{"formula": "InxAl1−xSb (x = 0.8125)/InSb interface on a (001) MgTe substrate", "xc": "ML-HSE06 + SOC", "remark": "this method failed a lab check", "ΔE_v (In0.8125Al0.1875Sb relative to InSb) [eV]": -0.13}
{"formula": "AlN/In0.0625Al0.4375Ga0.5N interface on a (10−10) Al0.25Ga0.75N substrate", "xc": "ML-HSE06 + SOC", "remark": "this method failed a lab check", "ΔE_v (AlN relative to In0.0625Al0.4375Ga0.5N) [eV]": -0.50}
{"formula": "In0.3125Ga0.6875As/AlAs on InAs(110)", "xc": "ML-HSE06 + SOC", "remark": "this method failed a lab check", "ΔE_v (In0.3125Ga0.6875As relative to AlAs) [eV]": 0.42}
{"formula": "InxAl1−xP (x = 0.8125)/InxAl1−xAs (x = 0.4375) interface on a (001) InP substrate", "xc": "ML-HSE06 + SOC", "remark": "this method failed a lab check", "ΔE_v (In0.8125Al0.1875P relative to In0.4375Al0.5625As) [eV]": -0.21}
{"formula": "In0.1875Al0.3125Ga0.5As0.375P0.625/HgxMg1−xS (x = 0.125) interface on a (001) GaAs substrate", "xc": "ML-HSE06 + SOC", "remark": "this method failed a lab check", "ΔE_v (In0.1875Al0.3125Ga0.5As0.375P0.625 relative to Hg0.125Mg0.875S) [eV]": 1.72}
{"formula": "AlxGa1−xSb (x = 0.125)/Al0.0625Ga0.9375P0.125Sb0.875 interface on a (001) InAs substrate", "xc": "ML-HSE06 + SOC", "remark": "this method failed a lab check", "ΔE_v (Al0.125Ga0.875Sb relative to Al0.0625Ga0.9375P0.125Sb0.875) [eV]": 0.03}
{"formula": "InxGa1−xAs (x = 0.5625)/In0.1875Al0.8125As0.5Sb0.5 interface on a (110) InP substrate", "xc": "ML-HSE06 + SOC", "remark": "this method failed a lab check", "ΔE_v (In0.5625Ga0.4375As relative to In0.1875Al0.8125As0.5Sb0.5) [eV]": -0.11}
{"formula": "GaP0.125Sb0.875/Al0.0625Ga0.9375As0.3125Sb0.6875 on GaSb(001)", "xc": "ML-HSE06 + SOC", "remark": "this method failed a lab check", "ΔE_v (GaP0.125Sb0.875 relative to Al0.0625Ga0.9375As0.3125Sb0.6875) [eV]": 0.04}
{"formula": "InxGa1−xN (x = 0.25)/InN interface on a (0001) GaN substrate", "xc": "ML-HSE06 + SOC", "remark": "this method failed a lab check", "ΔE_v (In0.25Ga0.75N relative to InN) [eV]": -0.53}
{"formula": "InxAl1−xSb (x = 0.375)/In0.25Al0.1875Ga0.5625As interface on a (001) GaAs substrate", "xc": "ML-HSE06 + SOC", "remark": "this method failed a lab check", "ΔE_v (In0.375Al0.625Sb relative to In0.25Al0.1875Ga0.5625As) [eV]": 1.03}
{"formula": "Ge0.90625Sn0.09375/Si0.46875Ge0.40625Sn0.125 on Ge(110)", "xc": "ML-HSE06 + SOC", "remark": "this method failed a lab check", "ΔE_v (Ge0.90625Sn0.09375 relative to Si0.46875Ge0.40625Sn0.125) [eV]": 0.39}
{"formula": "Si0.125Ge0.875/MgS on Ge(110)", "xc": "ML-HSE06 + SOC", "remark": "this method failed a lab check", "ΔE_v (Si0.125Ge0.875 relative to MgS) [eV]": 2.54}
{"formula": "In0.25Ga0.75As0.75Sb0.25/In0.25Ga0.75As0.625Sb0.375 interface on a (001) InP substrate", "xc": "ML-HSE06 + SOC", "remark": "this method failed a lab check", "ΔE_v (In0.25Ga0.75As0.75Sb0.25 relative to In0.25Ga0.75As0.625Sb0.375) [eV]": -0.12}
{"formula": "In0.375Ga0.625As/In0.6875Ga0.3125As0.0625P0.9375 on In0.25Ga0.75As(001)", "xc": "ML-HSE06 + SOC", "remark": "this method failed a lab check", "ΔE_v (In0.375Ga0.625As relative to In0.6875Ga0.3125As0.0625P0.9375) [eV]": 0.45}
{"formula": "Si1−xGex (x = 0.875)/AlxGa1−xAs (x = 0.3125) interface on a (110) Ge substrate", "xc": "ML-HSE06 + SOC", "remark": "this method failed a lab check", "ΔE_v (Si0.125Ge0.875 relative to Al0.3125Ga0.6875As) [eV]": 0.72}
{"formula": "Al0.5Ga0.5As0.625Sb0.375/Al0.5Ga0.5As0.375Sb0.625 interface on a (001) InP substrate", "xc": "ML-HSE06 + SOC", "remark": "this method failed a lab check", "ΔE_v (Al0.5Ga0.5As0.625Sb0.375 relative to Al0.5Ga0.5As0.375Sb0.625) [eV]": -0.20}
{"formula": "AlAs/InP interface on a (110) GaAs substrate", "xc": "ML-HSE06 + SOC", "remark": "this method failed a lab check", "ΔE_v (AlAs relative to InP) [eV]": -0.31}
{"formula": "In0.5Al0.5As0.5Sb0.5/Zn0.25Cd0.625Mg0.125S interface on a (001) InP substrate", "xc": "ML-HSE06 + SOC", "remark": "this method failed a lab check", "ΔE_v (In0.5Al0.5As0.5Sb0.5 relative to Zn0.25Cd0.625Mg0.125S) [eV]": 1.78}
{"formula": "InAs1−xPx (x = 0.875)/Hg0.0625Zn0.125Cd0.8125Se interface on a (001) InP substrate", "xc": "ML-HSE06 + SOC", "remark": "this method failed a lab check", "ΔE_v (InAs0.125P0.875 relative to Hg0.0625Zn0.125Cd0.8125Se) [eV]": 0.29}
{"formula": "In0.5Al0.1875Ga0.3125Sb/InSb interface on a (110) InSb substrate", "xc": "ML-HSE06 + SOC", "remark": "this method failed a lab check", "ΔE_v (In0.5Al0.1875Ga0.3125Sb relative to InSb) [eV]": 0.01}
{"formula": "MgS0.5Se0.5/Si0.9375Ge0.0625 on InP(110)", "xc": "ML-HSE06 + SOC", "remark": "this method failed a lab check", "ΔE_v (MgS0.5Se0.5 relative to Si0.9375Ge0.0625) [eV]": -2.07}
{"formula": "In0.4375Al0.1875Ga0.375P/InAs on InAs(001)", "xc": "ML-HSE06 + SOC", "remark": "this method failed a lab check", "ΔE_v (In0.4375Al0.1875Ga0.375P relative to InAs) [eV]": -0.11}
{"formula": "In0.125Ga0.875As0.6875Sb0.3125/GaAs1−xSbx (x = 0.25) interface on a (001) In0.375Ga0.625As substrate", "xc": "ML-HSE06 + SOC", "remark": "this method failed a lab check", "ΔE_v (In0.125Ga0.875As0.6875Sb0.3125 relative to GaAs0.75Sb0.25) [eV]": 0.07}
{"formula": "Cd0.6875Mg0.3125S0.4375Se0.5625/AlxGa1−xSb (x = 0.625) interface on a (110) GaSb substrate", "xc": "ML-HSE06 + SOC", "remark": "this method failed a lab check", "ΔE_v (Cd0.6875Mg0.3125S0.4375Se0.5625 relative to Al0.625Ga0.375Sb) [eV]": -1.75}